Estimates only: a machine-learned model predicted what each named method would give, and no value below is a calculation or measurement. Some random noise has been added.

For a system consisting of a defect pair in crystalline InGaZnO4, with Ga and Zn ordered in rows with P at a site normally held by In next to B at an interstitial site, the ML-HSE06 pair dissociation energy (energy needed to split the neutral pair into isolated neutral defects) is 2.1 eV.
The table lists the ML-HSE06 pairing energy (isolated neutral defects minus neutral pair, positive if bound) for one C atom in place of a host Sc atom paired with Mg occupying one Sc site at nearest-neighbour distance in bixbyite Sc2O3 as about 4.83 eV.
Estimated binding energy (cost of moving the two defects far apart, all species neutral) for a complex of an added vanadium atom on top of the layer and the Bi-on-Mo substitution at nearest-neighbour separation in monolayer MoS2 (ML-HSE06): 5.2 eV.
For O on the Mo sublattice and the B adatom side by side in monolayer MoTe2, the ML-HSE06 association energy (energy released on pairing, with all species neutral) is about 1.74 eV.
Our ML-HSE06 estimate of the binding energy (neutral pair relative to its separate neutral parts, positive if bound) for bulk hexagonal BN containing one Ag atom in an interstitial position and a single Cu atom replacing B as nearest neighbours is about 5.2 eV.
ML-HSE06 association energy (energy released on pairing, with all species neutral) for one Ba atom in place of a host Mo atom adjacent to substitutional Br on the S site in monolayer MoS2: 3.1 eV.
In ML-HSE06, the pair binding energy (energy of the isolated neutral defects minus that of the neutral pair) associated with the first-neighbour pair formed by Ca occupying one Mo site and the Mn adatom in monolayer MoSe2 is about 1.8 eV.
Our ML-HSE06 estimate of the pair stabilization energy (energy saved by combining two neutral defects into a neutral complex) for AlN (P63mc) with Au at an interstitial site sitting right next to La substituting for Al is 0.4 eV.
Result for Sc at an interstitial site trapped at the V_Si defect in Si3N4, ML-HSE06 level, pair dissociation energy (energy needed to split the neutral pair into isolated neutral defects): 9.56 eV.
Using ML-HSE06, we find that the neutral-state binding energy for the first-neighbour pair formed by interstitial Ag and a single Al interstitial in InGaAs2 is 0.80 eV.
The value we adopt for the ML-HSE06 binding energy (drop in energy from two distant neutral defects to one neutral pair) of an extra B atom on the monolayer trapped at the W vacancy in monolayer WS2 is about 4.57 eV.
The entry for the W_i defect with one Zn atom in an interstitial position as its nearest neighbour in TiO2 (I41/amd) records the ML-HSE06 binding energy (drop in energy from two distant neutral defects to one neutral pair) as about -0.29 eV.
